A fitted model's guesses (not first-principles results):

| formula | functional | estimated first layer's gap [eV] |
|---|---|---|
| AlGaAs (56.25% Al)–Hg0.1875Zn0.375Mg0.4375S heterointerface, pseudomorphic on GaAs(001) | ML-HSE06 + SOC | 2.0 |
| InGaAs (43.75% In)–GaAsP (31.25% P) heterointerface, pseudomorphic on GaAs(001) | ML-HSE06 + SOC | 0.8 |
| Al0.25Ga0.75As/AlAs on GaAs(001) | ML-HSE06 + SOC | 1.6 |
| Al0.875Ga0.125As0.0625Sb0.9375/GaP0.5Sb0.5 on Ge(110) | ML-HSE06 + SOC | 0.49 |
| In0.3125Ga0.6875As0.0625Sb0.9375–GaSb heterointerface, pseudomorphic on InP(001) | ML-HSE06 + SOC | 0.37 |
| GaP/Al0.8125Ga0.1875P0.875Sb0.125 on Ge(110) | ML-HSE06 + SOC | 1.7 |
| AlAs–In0.5Al0.5As0.875Sb0.125 heterointerface, pseudomorphic on GaAs0.5625Sb0.4375(001) | ML-HSE06 + SOC | 1.7 |
| SiGe (93.75% Ge)–Ge heterointerface, pseudomorphic on Si(001) | ML-HSE06 + SOC | 0.50 |
| AlGaN (68.75% Al)–MgZnO (25% Mg) heterointerface, pseudomorphic on GaN(0001) | ML-HSE06 + SOC | 4.2 |
| SiGe (21.875% Ge)–Ge heterointerface, pseudomorphic on Ge(110) | ML-HSE06 + SOC | 0.8 |
| GaAsSb (43.75% Sb)–GaAs heterointerface, pseudomorphic on InP(001) | ML-HSE06 + SOC | 0.7 |
| InAs–Al0.75Ga0.25As0.3125Sb0.6875 heterointerface, pseudomorphic on InP(001) | ML-HSE06 + SOC | 0.32 |